Estimates, from a fitted model

Columns: ML-estimated lattice constant a [nm]; ML-estimated room-temperature thermal conductivity [W/(m K)]
lutetium zinc silver selenide (LuZnAgSe2) (P-3m1, trigonal) is 0.439 1.04
Ca3NBr3 (I4132, cubic) is 0.80 1.77